ML-HSE predicts that La4W6O23Te (space group P1) has a predicted energy band gap of 2.58 eV.
ML-HSE predicts that In$_{26}$MoLiB$_{26}$ (space group #216) has a predicted energy band gap of 0.00 eV.
ML-HSE gives Ag$_{2}$SiP$_{2}$ (space group #122) a predicted energy band gap of 0.77 eV.
ML-DD-RSH-CAM with spin-orbit coupling predicts that MgNaBS$_{3}$ (space group #119) has a predicted energy band gap of 4.57 eV.
ML-HSE gives CrVF$_{6}$ (space group #148) a predicted energy band gap of 3.31 eV.
ML-HSE gives BiAgS (space group #62) a predicted energy band gap of 0.32 eV.
ML-HSE06 with spin-orbit coupling gives Sc$_{5}$ErSi$_{4}$O$_{17}$ (space group #57) (remark: 4f levels left out) a predicted energy band gap of 6.25 eV.
ML-HSE predicts that SeSiO4 (space group C2/m) has a predicted energy band gap of 5.47 eV.
ML-HSE predicts that AgTe$_{12}$Pb$_{15}$Se$_{12}$ (space group #123) has a predicted energy band gap of 0.00 eV.
ML-HSE predicts that AlHoMgGeS$_{6}$ (space group #144) (remark: 4f levels left out) has a predicted energy band gap of 3.09 eV.
ML-HSE predicts that RhBi$_{17}$La$_{6}$O$_{36}$ (space group #1) has a predicted energy band gap of 2.47 eV.
an ML model of an optimally tuned hybrid predicts that Ba4Nb3Bi3O18 (space group P1) has a predicted energy band gap of 2.19 eV.
ML-HSE gives Ag$_{2}$NaBr$_{2}$Cl (space group #13) a predicted energy band gap of 2.92 eV.
ML-HSE gives Ga$_{2}$ZnGeAs$_{4}$ (space group #82) a predicted energy band gap of 1.12 eV.
ML-HSE predicts that Ca2TaCuW2O12 (space group R3) has a predicted energy band gap of 2.57 eV.
ML-HSE predicts that Ba4Ta2Te9 (space group P63/m) has a predicted energy band gap of 1.01 eV.
ML-HSE predicts that Ge15SiBr64 (space group P-1) has a predicted energy band gap of 3.11 eV.
ML-HSE gives Au$_{5}$Pt$_{4}$P (space group #12) a predicted energy band gap of 0.00 eV.
ML-GW (G₀W₀@r2SCAN) gives Y4SiC4 (space group P63mc) a predicted energy band gap of 0.75 eV.
ML-HSE predicts that Al$_{4}$CoP$_{4}$Se (space group #8) has a predicted energy band gap of 1.56 eV.
ML-DD-r2SCANH with spin-orbit coupling gives CuCsTeS$_{3}$ (space group #198) a predicted energy band gap of 3.25 eV.
ML-HSEsol predicts that InCaIO$_{6}$ (space group #163) has a predicted energy band gap of 4.29 eV.
ML-HSE gives V$_{3}$Sr$_{5}$O$_{13}$ (space group #174) a predicted energy band gap of 3.82 eV.
ML-HSE predicts that CsRbSe$_{2}$H$_{2}$ (space group #6) has a predicted energy band gap of 3.67 eV.